Surrogate-model predictions:

When the (110) surface plane of MnMo2Te6 (space group P42/mnm) is calculated with ML-r2SCAN+rVV10, the E_vac − E_F is 5.0 eV.
When the (001) surface of WC3 (space group C2/m) is calculated with ML-DFT (r2SCAN), the E_vac − E_F is 5.6 eV.